Machine-learning estimates, not calculations

crystal & symmetry & system & functional & result \\
\hline
wurtzite ZnO & P63mc & nearest-neighbor pair of a Li atom at an interstitial site and Sb at a Zn site & estimated HSE06 & neutral complex dissociation energy -0.31 eV \\
zircon-type HfSiO4 & - & nearest-neighbor pair of an yttrium atom occupying a hafnium site and iron at a silicon site & ML-predicted HSE06 & fixed-charge binding energy (q = -2) -0.28 eV \\